Estimates from a network trained on simulations for materials that may not exist (not calculations).

melt-quenched amorphous SrO-La2O3-ZrO2 (29.3 mol% ZrO2 and 22 mol% La2O3, balance SrO) was studied in ML-r2SCAN+rVV10 (remark: a learned potential made the glass), where its energy of formation from the elements equals -3.47 eV/atom.

ScIr on 4H-SiC(000-1) was studied in ML-DFT-r2SCAN, where its specific interfacial energy equals 1.73 J/m2.

Within ML-r2SCAN with HSE06 band edges, LuB2 in contact with GaP(001) (remark: this method failed a lab check) is found to have an electron injection barrier of 0.93 eV.

hexagonal KSbTeO6 in P-6c2 was studied in ML-r2SCAN+rVV10, averaged at 300 K, where its ⟨m_h*⟩ equals 6.9 mₑ.

Within ML-HSE06 + spin-orbit coupling, the junction between AlAs1−xPx (x = 0.4375) and Si0.28125Ge0.65625Sn0.0625, (001) orientation, at the in-plane lattice constant of InAs (remark: this method failed a lab check) is found to have a valence band discontinuity ΔE_v (positive if higher in AlAs0.5625P0.4375) of -0.92 eV.

ZnNbO3F in P21/m was studied in ML-r2SCAN+U, where its E_form equals -2.65 eV/atom.

Within ML-DFT-r2SCAN, hexagonal Hf3Sc3Hg2N in P-6m2 is found to have a plasma energy ħω_p of 2.27 eV.

Within ML-r2SCAN+rVV10, monoclinic CdTaS5 in P21/m is found to have a plasma energy ħω_p of 2.13 eV.

Within ML-DFT-HSE06, a Ga-on-N antisite in triclinic Mg3Ga2N4 in P-1 (remark: further charges may be stable) is found to have an acceptor ionization energy (0/-) of 2.10 eV.

Within ML-r2SCAN+rVV10, melt-quenched amorphous Sn36As33Te31 (remark: a learned potential made the glass) is found to have a Young's modulus of elasticity of 29.6 GPa.

Within ML-r2SCAN+rVV10, AgMg(110) on BN(0001) (layered boron nitride structure) (remark: this method failed a lab check) is found to have a work of separation of 0.30 J/m2.

orthorhombic CdHfO3 in Pnma was studied in ML-HSE06, on the structure from r2SCANh, where its ion-clamped dielectric constant from the HSE06 hybrid functional equals 4.43.